| Crystal | Space group | Functional | Estimated band gap [eV] |
|---|---|---|---|
| triclinic Mg2Ag4GePbS8 | P-1, #2 | ML-GW (G0W0@r²SCAN) | 1.3 |